Estimates from a network trained on simulations for materials that may not exist (not calculations)

compound; symmetry; case; method; remark; result
Ga₆CaTe₁₀; C2; -; ML-r2SCAN+rVV10; -; electron effective mass m* 0.49 m_0
Al₃Au₄Mg; R3; (011̄5) slab; ML-RPBE; -; DFT-RPBE adsorption energy E_ads of N -0.04 eV
C₁₆H₂₀Cl₄CdN₆O₈; P1̄; -; ML-r2SCAN+rVV10; -; electron effective mass m* 8.7 m_0
RbGaNH₂F₃; P2₁2₁2₁; (001) slab; ML-r2SCAN; -; E_vac − E_VBM 6.19 eV
LaSc₀.₂₅In₀.₇₅O₃/La₀.₅Bi₀.₅LuO₃ heterojunction on BaHf₀.₂₅Ti₀.₇₅O₃(001); -; -; an ML model of a dielectric-dependent hybrid+SOC; this method failed a lab check; conduction band offset of La₀.₅Bi₀.₅LuO₃ with respect to LaSc₀.₂₅In₀.₇₅O₃ -0.74 eV
PtSi deposited on GaN(0001̄); -; -; ML-r2SCAN; -; interfacial energy σ 1.09 J/m2
Li₂O(111) [Fm3̄m] covered by Cu₂O(111) [Pn3̄m], fit 2; -; -; ML-r2SCAN+rVV10 with HSE06 band edges; -; valence band offset of Cu₂O with respect to Li₂O 1.36 eV
B₁₈Co₂₂Fe₆₀ metallic glass; -; -; ML-r2SCAN; "a learned potential made the glass; the modulus is about 15% above a fully relaxed glass's"; E 173 GPa
film of LaCu₂(101̄0) [P6/mmm] on PbTiO₃(100) [P4mm]; -; -; ML-r2SCAN+rVV10 with HSE06 band edges; this method failed a lab check; n-SBH 0.18 eV
amorphous Sr52Ca48 oxide; -; -; ML-r2SCAN+rVV10; a learned potential made the glass; E 56 GPa
CuAgK₂F₆; Fm3̄m; -; ML-HSE06; -; electronic contribution to the dielectric constant 6.05
Ag₂Cr₄NdLaO₁₂; P1̄; -; ML-r2SCAN; -; ΔEf -2.28 eV atom⁻¹
Sn₂CoSc; Cmcm; (001) slab; ML-r2SCAN; -; E_vac − EF 4.32 eV
Al₈Pd₃; Pm3̄m; -; ML-r2SCAN; -; ΔEf -0.54 eV atom⁻¹
Ir (iridium); Fm3̄m; dilute V solute; ML-r2SCAN; -; impurity solution energy relative to its pure element -2.01 eV
ZnO/In₀.₂₅Al₀.₃₇₅Ga₀.₃₇₅N heterojunction on ZnO(0001); -; -; ML-HSE06+SOC; this method failed a lab check; valence band offset of ZnO with respect to In₀.₂₅Al₀.₃₇₅Ga₀.₃₇₅N 0.08 eV